Surrogate-model predictions

Compound & Symmetry & System & Method & Remark & Result \\
\hline
cubic Sc2O3 & Ia-3 & Al on Sc's site next to a vacancy of Sc & ML-HSE06 & shallow levels aren't counted & transition level ε(+/0) measured from the VBM 1.04 eV \\
monoclinic hafnia & #14 & Hf vacancy defect complexed with N in an interstitial position & ML-estimated HSE06 & shallow levels aren't counted & transition level ε(3−/5−) measured from the VBM 4.25 eV \\
rutile germania & - & Hf substituting for Ge complexed with Lu substituting for Ge & ML-HSE06 & shallow levels aren't counted & transition level ε(0/−) measured from the VBM 0.65 eV \\
2H-WS2 & P63/mmc & Na on W's site next to Ti on W's site & surrogate HSE06 & shallow levels aren't counted & transition level ε(0/−) measured from the VBM 0.07 eV \\
hexagonal La2O3 & P-3m1 & C on O's site next to a vacancy of La & ML-predicted HSE06 & shallow levels aren't counted & transition level ε(+/−) measured from the VBM 3.7 eV \\
4H-SiC & P63mc & B on C's site next to H on Si's site & surrogate HSE06 & shallow levels aren't counted & transition level ε(+/0) measured from the VBM 0.3 eV \\
C (carbon) & #227 & Be at a substitutional site complexed with Bi at a substitutional site & ML-estimated HSE06 & shallow levels aren't counted & transition level ε(+/0) measured from the VBM 2.56 eV \\
anatase titanium dioxide & #141 & C substituting for O complexed with F substituting for O & ML-estimated HSE06 & shallow levels aren't counted & transition level ε(5+/2+) measured from the VBM 3.05 eV \\
AlN (aluminum nitride) & - & Ga substituting for N complexed with O substituting for N & estimated HSE06 & shallow levels aren't counted & transition level ε(5+/3+) measured from the VBM 0.45 eV \\
HfZrO4 (HZO) & #7 & La substituting for Hf complexed with Lu substituting for Zr, an ordered alloy & ML-HSE06 & shallow levels aren't counted & transition level ε(0/2−) measured from the VBM 1.08 eV \\
cubic indium(III) oxide & - & Mo substituting for In complexed with W substituting for In & surrogate HSE06 & shallow levels aren't counted & transition level ε(6+/5+) measured from the VBM 0.87 eV \\
cubic BAs & F-43m & As on B's site next to La on B's site & estimated HSE06 & shallow levels aren't counted & transition level ε(2+/+) measured from the VBM 0.87 eV \\